Machine-learning estimates, not calculations

## film of tetragonal Nb5Se4(100) on trigonal ZrTe2(0001)
estimated r²SCAN+rVV10 results
ideal work of separation: 0.2 J m-2

## film of rock-salt PaN(111) on hexagonal Tb(10-10)
estimated r²SCAN+rVV10 results
ideal work of separation: 3.1 J m-2

## film of bcc Nb(100) on tetragonal Nb5Si3(100)
estimated r²SCAN+rVV10 results
ideal work of separation: 4.4 J m-2

## Co(0001) on Mg-ended MgB2(0001) (aluminium diboride structure)
estimated r²SCAN+rVV10 results
remark: this method has passed no lab check, and failed one on pairs that react
ideal work of separation: 3.2 J m-2

## film of hexagonal Ni3N(10-11) on fcc Rh(111)
estimated r²SCAN+rVV10 results
ideal work of separation: 4.2 J m-2

## film of rhombohedral NiCl2(0001) on cubic BaF2(111)
estimated r²SCAN+rVV10 results
ideal work of separation: 0.3 J m-2

## P4/mcc NbTe4(100) on P42/mnm SnO2(110)
estimated r²SCAN+rVV10 results
remark: this method failed a lab check: work of separation
ideal work of separation: 0.6 J m-2

## film of tetragonal TiSb2(110) on cubic Co2MnGa(110)
estimated r²SCAN+rVV10 results
ideal work of separation: 2.6 J m-2

## film of CsCl-type PrHg(110) on tetragonal CuGaS2(103)
estimated r²SCAN+rVV10 results
remark: this method failed a lab check: work of separation
ideal work of separation: 2 J m-2

## film of orthorhombic Hf3AlN(021) on orthorhombic ScGe(111)
estimated r²SCAN+rVV10 results
ideal work of separation: 2.7 J m-2

## Zn(0001) on IrO2(100) (rutile type)
estimated r²SCAN+rVV10 results
remark: this method has passed no lab check, and failed one on pairs that react
ideal work of separation: 2.5 J m-2

## film of tetragonal NbP(001) on orthorhombic PbBr2(001)
estimated r²SCAN+rVV10 results
remark: this method failed a lab check: work of separation
ideal work of separation: 1.5 J m-2

## Fm-3m Pb(100) on C2/m Al2O3(100)
estimated r²SCAN+rVV10 results
remark: this method failed a lab check: work of separation
ideal work of separation: 0.4 J m-2

## film of L12 NbRh3(111) on trigonal La2O2Se(0001)
estimated r²SCAN+rVV10 results
remark: this method failed a lab check: work of separation
ideal work of separation: 1.7 J m-2

## Fm-3m SrS(100) on Pnma LaAsTe(101)
estimated r²SCAN+rVV10 results
ideal work of separation: 0.6 J m-2

## film of AlB2-type YSi2(10-10) on orthorhombic Ta3N5(001)
estimated r²SCAN+rVV10 results
remark: this method failed a lab check: work of separation
ideal work of separation: 1.5 J m-2

## film of hexagonal NiAs(10-10) on cubic ZnSe2(110)
estimated r²SCAN+rVV10 results
remark: this method failed a lab check: work of separation
ideal work of separation: 1 J m-2

## film of fluorite CaF2(110) on rhombohedral SbI3(01-12)
estimated r²SCAN+rVV10 results
ideal work of separation: 0.3 J m-2

## I41/amd Mo2N(001) on I4/mmm WSi2(001)
estimated r²SCAN+rVV10 results
ideal work of separation: 3.4 J m-2

## Pnma PdSi(011) on Fd-3m HfW2(100)
estimated r²SCAN+rVV10 results
ideal work of separation: 4.6 J m-2

## film of cubic SrMg(100) on cubic Pd3Sn(111)
estimated r²SCAN+rVV10 results
ideal work of separation: 2.2 J m-2

## I4/mmm TaNi2(001) on P-3m1 Sc2C(01-11)
estimated r²SCAN+rVV10 results
ideal work of separation: 3.7 J m-2

## film of hexagonal Pr(0001) on cubic CoAl(110)
estimated r²SCAN+rVV10 results
ideal work of separation: 2.9 J m-2

## P63/mmc AlTi4N3(0001) on Fd-3m LuRh2(111)
estimated r²SCAN+rVV10 results
ideal work of separation: 5.5 J m-2

## film of hexagonal PbI2(0001) on orthorhombic La2TiO5(100)
estimated r²SCAN+rVV10 results
ideal work of separation: 0.3 J m-2

## Li(110) on Ti-terminated Ti5Si3(10−11) (Mn5Si3 type)
estimated r²SCAN+rVV10 results
remark: this method has passed no lab check, and failed one on pairs that react
ideal work of separation: 1.9 J m-2

## film of fcc Th(100) on orthorhombic RuAs2(010)
estimated r²SCAN+rVV10 results
remark: this method failed a lab check: work of separation
ideal work of separation: 2.7 J m-2

## film of hexagonal Ti5Si3(10-10) on rhombohedral ZrCl2(0001)
estimated r²SCAN+rVV10 results
remark: this method failed a lab check: work of separation
ideal work of separation: 0.6 J m-2

## film of cubic LaPt2(110) on tetragonal CoPt(001)
estimated r²SCAN+rVV10 results
ideal work of separation: 3.6 J m-2

## film of monoclinic As2Te3(001) on cubic GaP(100)
estimated r²SCAN+rVV10 results
ideal work of separation: 0.6 J m-2

## film of bcc Cs(100) on bcc W(100)
estimated r²SCAN+rVV10 results
ideal work of separation: 0.9 J m-2

## I4/mcm Ta2B(001) on P-62m TaN(11-20)
estimated r²SCAN+rVV10 results
ideal work of separation: 4.9 J m-2